These calculated values have been blurred a little, so none is exact.

If approximate r2SCAN is used for a complex of a germanium dopant on a silicon site and a vacant carbon site in 4H-SiC (P6<sub>3</sub>mc, hexagonal), the resulting transition level above valence band (0/-1) is 1.70 eV.
The entry for a complex of a carbon dopant on a nitrogen site and a cadmium dopant on a gallium site in wurtzite GaN records the approximate HSE06 transition level above valence band (+2/-1) as 1.59 eV.
Estimated transition level above valence band (+4/+2) for a complex of a nitrogen dopant on an oxygen site and a vacant gallium site in monoclinic ZnGaInO<sub>4</sub> (P2/m, monoclinic, alloy with ordered site occupancy) (remark: the host may rearrange around N_O–v_Ga(+4); N_O–v_Ga(+4) may not be converged; the host may rearrange around N_O–v_Ga(+2)) (approximate HSE06): about 0.95 eV.
Note that the approximate r2SCAN transition level above valence band (+5/+1) for C on O's site next to Ge on Ga's site in beta-Ga2O3 (C2/m) (remark: C_O–Ge_Ga(+5) may not be converged; the host may rearrange around C_O–Ge_Ga(+5)) is 0.7 eV.
The approximate r2SCAN data give the transition level above valence band (+3/+2) for a complex of antisite arsenic on the gallium sublattice and a silicon dopant on a gallium site in cubic GaAs as 0.31 eV.
In the approximate HSE06 description of a boron dopant on a silicon site in α-quartz SiO<sub>2</sub>, the transition level above valence band (+1/0) is 0.6 eV.
The approximate PBE0 number for the transition level above valence band (-1/-3) of a tungsten dopant on a hafnium site in m-HfO<sub>2</sub> (remark: some electrons of W_Hf(-3) may be the host's own) is about 6.0 eV.
According to approximate r2SCAN, the transition level above valence band (+1/0) for a vacancy of Al next to interstitial H in rhombohedral LaAlO3 (R-3c) (remark: the host may rearrange around v_Al–H_i(+1); the host may rearrange around v_Al–H_i(0)) equals about -0.3 eV.
For the transition level above valence band (+1/-2) for a complex of an aluminum dopant on a gallium site and a vacant zinc site in monoclinic ZnGaInO<sub>4</sub> (P2/m, monoclinic, alloy with ordered site occupancy) (remark: the host may rearrange around Al_Ga–v_Zn(+1); a lower state of Al_Ga–v_Zn(+1) may be missing; Al_Ga–v_Zn can rearrange into a lower defect), the approximate HSE06 value is about 0.88 eV.
The transition level above valence band (-1/-2) for a silicon vacancy in diamond cubic Si (Fd-3m, cubic) (remark: the host may rearrange around v_Si(-2)), according to approximate HSE06, is 0.84 eV.
System: a fluorine dopant on an oxygen site in C-type Y<sub>2</sub>O<sub>3</sub>; functional: approximate PBE0; transition level above valence band (+1/-1): about 5.85 eV.
Q: What is the approximate PBE0 transition level above valence band (-1/-2) for an oxygen–tin divacancy in rutile SnO<sub>2</sub> (P4<sub>2</sub>/mnm, tetragonal) (remark: v_O–v_Sn can rearrange into a lower defect)? A: about 2.63 eV.
For a complex of a fluorine dopant on an oxygen site and a vacant oxygen site in ferroelectric orthorhombic HfO<sub>2</sub>, the transition level above valence band (-1/-3) expected from approximate HSE06 is 5.62 eV.
In the approximate r2SCAN description of a complex of a fluorine dopant on an oxygen site and a vacant oxygen site in sapphire (Al<sub>2</sub>O<sub>3</sub>), the transition level above valence band (+2/+1) is about 2.65 eV.
For a complex of a silicon dopant on a hafnium site and lithium at an interstitial site in baddeleyite-type HfO<sub>2</sub>, we find the approximate PBE0 transition level above valence band (+1/-1) to be 5.33 eV.
Approximate HSE06 puts the transition level above valence band (0/-1) for C on O's site next to Zr on In's site in bixbyite In2O3 (Ia-3) (remark: at or just beyond a band edge in HSE06) at 3.0 eV.
Approximate r2SCAN predicts the transition level above valence band (0/-1) for a complex of a lithium dopant on a gallium site and a silicon dopant on a gallium site in α-GaN to be 0.4 eV.
